Approximate values from a learned model for known or invented materials:

HfSnSe₃ (Pnma) by ML-r²SCAN+rVV10 shifted to the HSE06 gap -> onset of direct absorption at 1 per μm 1.69 eV
ClBr (P4₂/ncm) by ML-r²SCAN+rVV10 shifted to the HSE06 gap -> refractive index at 589 nm (across c) 2.28